Estimated by a model fitted to DFT

Formula, Symmetry, System, Functional, Remark, Result
cubic boron monoarsenide, -, pair made of the Be interstitial and substitutional Y on the B site, estimated hybrid DFT (HSE06), -, binding energy (positive if they attract) (Y_B(0) + Be_i(0) → Y_B–Be_i(0)) 0.27 eV
HfO2, Pca21, Sn on Hf's site next to interstitial F, ML-hybrid DFT (HSE06), shallow levels aren't counted, transition level above valence band (+1/0) 0.72 eV
β-Si3N4, P63/m, Li on Si's site next to interstitial H, ML-estimated hybrid DFT (HSE06), -, binding energy (positive if they attract) (Li_Si(-3) + H_i(-1) → Li_Si–H_i(-4)) -1.09 eV
3C-carborundum, #216, pair made of substitutional P on the Si site and substitutional Ge on the Si site, estimated hybrid DFT (HSE06), -, binding energy (positive if they attract) (Ge_Si(0) + P_Si(+1) → Ge_Si–P_Si(+1)) -0.01 eV
c-elemental silicon, -, pair made of the O interstitial and a substitutional Pd atom, ML-estimated hybrid DFT (HSE06), -, binding energy (positive if they attract) (Pd_Si(0) + O_i(0) → Pd_Si–O_i(0)) 0.57 eV
magnesium monoxide (MgO), #225, pair made of the Li interstitial and substitutional Ni on the Mg site, estimated hybrid DFT (HSE06), shallow levels aren't counted, transition level above valence band (0/-1) 5.55 eV
α-aluminum(III) oxide, -, pair made of substitutional Ti on the Al site and substitutional B on the Al site, estimated hybrid DFT (HSE06), -, binding energy (positive if they attract) (B_Al(+1) + Ti_Al(+1) → B_Al–Ti_Al(+2)) 0 eV
cubic yttrium sesquioxide, #206, pair made of the Ni interstitial and substitutional Zr on the Y site, ML-estimated hybrid DFT (HSE06), -, binding energy (positive if they attract) (Zr_Y(+1) + Ni_i(+2) → Zr_Y–Ni_i(+3)) -0.32 eV
cubic gallium(III) antimonide, -, pair made of the Ni interstitial and a Ga-on-Sb antisite, surrogate hybrid DFT (HSE06), -, binding energy (positive if they attract) (between neutral defects) 0.51 eV
zinc-blende GaAs, F-43m, Cu on Ga's site next to Ta on Ga's site, ML-estimated hybrid DFT (HSE06), shallow levels aren't counted, transition level above valence band (0/-1) 1.11 eV
zirconium(IV) oxide (ZrO2), #137, "Al(i) migration, tetragonal, q = +1", estimated hybrid DFT (HSE06), -, migration barrier 1.7 eV
beta-gallium sesquioxide, #12, pair made of the H interstitial and the Cr interstitial, estimated hybrid DFT (HSE06), shallow levels aren't counted, transition level above valence band (+4/+3) 1.01 eV
2H-MoS2, P63/mmc, Li on Mo's site next to Si on Mo's site, ML-hybrid DFT (HSE06), -, binding energy (positive if they attract) (Fermi level at mid-gap) 0.72 eV
cubic diamond (carbon), -, pair made of a native C interstitial and a substitutional Si atom, ML-hybrid DFT (HSE06), -, binding energy (positive if they attract) (between neutral defects) 1.21 eV
alpha-quartz GeO2, P3121, Ga on Ge's site next to Na on Ge's site, surrogate hybrid DFT (HSE06), -, binding energy (positive if they attract) (Ga_Ge(-1) + Na_Ge(-2) → Ga_Ge–Na_Ge(-3)) -0.68 eV
h-boron nitride, -, pair made of substitutional Ta on the B site and substitutional O on the N site, ML-estimated hybrid DFT (HSE06), -, binding energy (positive if they attract) (O_N(+1) + Ta_B(+2) → O_N–Ta_B(+3)) -1.56 eV
alpha-quartz silicon(IV) oxide, -, pair made of the K interstitial and the F interstitial, surrogate hybrid DFT (HSE06), -, binding energy (positive if they attract) (Fermi level at the valence band's top) -0.48 eV
hexagonal lanthanum sesquioxide, -, pair made of substitutional Mg on the La site and substitutional C on the La site, ML-estimated hybrid DFT (HSE06), -, binding energy (positive if they attract) (C_La(+3) + Mg_La(+1) → C_La–Mg_La(+4)) 0.72 eV
2H-aluminium nitride, -, pair made of substitutional Sn on the Al site and substitutional C on the N site, ML-estimated hybrid DFT (HSE06), -, binding energy (positive if they attract) (C_N(-1) + Sn_Al(+1) → C_N–Sn_Al(0)) 1.4 eV
α-germanium, -, Te-vacancy complex, estimated hybrid DFT (HSE06), -, binding energy (positive if they attract) (Fermi level at the valence band's top) 1.58 eV
wurtzite GaN, P63mc, Cu on Ga's site next to a vacancy of Ga, ML-hybrid DFT (HSE06), shallow levels aren't counted, transition level below conduction band (-3/-4) 0.57 eV